Calculated results with some random noise added

approximate HSE06 predicts that Ga migration by the vacancy mechanism in MgO in Fm-3m (rock-salt, on Mg's site, paired with a vacancy of Mg, charge -1) has a kinetic barrier to long-range diffusion (in all three dimensions) of 2.05 eV.
approximate r2SCAN gives Mn on interstitial sites with charge +2 in InGaAs2 in P-4m2 (ordered zinc-blende, unpaired electrons: 5) a long-range migration barrier (within the (0 0 1) plane) of 0.88 eV.
approximate r2SCAN predicts that N_i in charge state +1 in CdTe in F-43m (zinc-blende, unpaired electrons: 2) has a long-range migration barrier (in all three dimensions) of 0.6 eV.
approximate HSE06 predicts that Co_i carrying total charge +2 in InGaZnO4 in P2/m (ordered crystalline, unpaired electrons: 3) has a migration enthalpy (along [0 1 0]) of 0.3 eV.
approximate HSE06 gives the +3 state of the interstitial In atom in ZnO (wurtzite) (remark: r2SCAN's barrier changed by +0.34 eV from the smaller supercell to the larger, so it may not be converged in the cell's size) a migration enthalpy (within the (0 0 1) plane) of 0.96 eV.
approximate r2SCAN predicts that the Cl_O–V_O complex, q = +1 in HfSiO4 in I41/amd (zircon-type) (remark: At the highest saddle the closed shell isn't the lowest electronic state) has a migration barrier (in all three dimensions) of 4.08 eV.
approximate r2SCAN gives the O interstitial with charge 0 in GaN in P63mc (wurtzite) a migration barrier (within the (0 0 1) plane) of 2.08 eV.
approximate HSE06 predicts that Ta on interstitial sites with charge +2 in zinc-blende ZnSe (unpaired electrons: 3) (remark: If the spin changes on the way, to 1 unpaired electrons, the barrier in r2SCAN could be as low as 1.30 eV) has a migration energy (in all three dimensions) of 1.72 eV.
approximate r2SCAN predicts that Pt-site Ru with an adjacent Pt vacancy in Pt (fcc) (remark: The final single points moved r2SCAN's barrier by -0.27 eV, so it depends on the k-points, or on which electronic state a run finds) has a migration barrier (in all three dimensions) of 1.92 eV.
approximate r2SCAN gives the +4 state of Ge_int in Al2O3 (θ-phase) (remark: In r2SCAN a form with the displaced host atom further from the guest, or the host further rearranged, lies up to 0.2 eV below the lowest compact form) a rate-limiting migration barrier (along [0 1 0]) of 1.57 eV.
approximate r2SCAN gives S_int [0] in SnO (tetragonal) a kinetic barrier to long-range diffusion (within the (0 0 1) plane) of 1.61 eV.
approximate HSE06 predicts that the +1 state of interstitial Au atoms in TiO2 in I41/amd (anatase) has a migration barrier (in all three dimensions) of 1.27 eV.
approximate r2SCAN gives Pd_W + V_W complex in W (bcc) a kinetic barrier to long-range diffusion (in all three dimensions) of 2.23 eV.
approximate r2SCAN gives Si-site Al with an adjacent Si vacancy in charge state -2 in 4H-SiC (unpaired electrons: 3) (remark: The lowest form has the vacancy as far from the guest as the definition allows, so they may repel, and be kept together only by the definition; If the spin changes on the way, to 1 unpaired electrons, the barrier in r2SCAN could be as low as 3.64 eV) a diffusion barrier (within the (0 0 1) plane) of 3.72 eV.
approximate r2SCAN gives the Au interstitial in charge state -1 in hexagonal La2O3 (remark: In r2SCAN a form with the displaced host atom further from the guest, or the host further rearranged, lies up to 0.2 eV below the lowest compact form) a migration energy (within the (0 0 1) plane) of 0.88 eV.
approximate HSE06 predicts that mobile interstitial In, q = +1 in polar orthorhombic HfO2 has a hopping barrier for long-range diffusion (along [0 0 1]) of 1.34 eV.
approximate HSE06 predicts that the -1 state of vacancy-assisted Bi on C sites (with V_C) in C (diamond-cubic) (remark: r2SCAN's barrier changed by -0.99 eV from the smaller supercell to the larger, so it may not be converged in the cell's size) has an activation energy for migration (in all three dimensions) of 10.61 eV.
approximate r2SCAN gives B-site Ge with an adjacent B vacancy in charge state -2 in BAs (zinc-blende) a rate-limiting migration barrier (in all three dimensions) of 4.2 eV.
approximate HSE06 gives Li in interstitial configuration in the +1 charge state in LaAlO3 (rhombohedral) a migration energy (in all three dimensions) of 0.72 eV.
approximate r2SCAN gives interstitial H with charge +1 in β-Si3N4 a migration barrier (along [0 0 1]) of 1.23 eV.
approximate r2SCAN predicts that vacancy-assisted Zr on Al sites (with V_Al) in charge state -2 in AlAs (zinc-blende) has an activation energy for migration (in all three dimensions) of 2.04 eV.
approximate r2SCAN predicts that substitutional Cu on the Zn sublattice diffusing with a Zn vacancy with charge -2 in ZnS in F-43m (zinc-blende, unpaired electrons: 1) has a kinetic barrier to long-range diffusion (in all three dimensions) of 1.1 eV.